Estimated by a model fitted to DFT

At the ML-HSE level, beryllium on the silicon site paired with vanadium on the silicon site in 4H-silicon carbide (remark: shallow levels aren't counted) shows a (-1/-2) double acceptor level below the conduction band of 1.18 eV.

According to estimated HSE06, substitutional phosphorus on the oxygen sublattice paired with an extra, interstitial oxygen atom in m-ZrO2 has a binding energy in the neutral charge state of 2.93 eV.

According to ML-estimated HSE06, an extra N atom between lattice sites and a single N interstitial on neighbouring sites in monoclinic HfO2 (space group P21/c) has a fixed-charge binding energy (q = -2) of 0.64 eV.

At the surrogate HSE06 level, Sn substituting for Al next to one Li atom in an interstitial position in sapphire (Al2O3) (remark: shallow levels aren't counted) shows a 0/-2 ionization level above the VBM of 7.52 eV.

At the ML-estimated HSE06 level, the Sb_Ga–V_Ga complex carrying total charge -1 in Ga2O3 (space group C2/m) (β-phase) shows a kinetic barrier to long-range diffusion of 3.03 eV.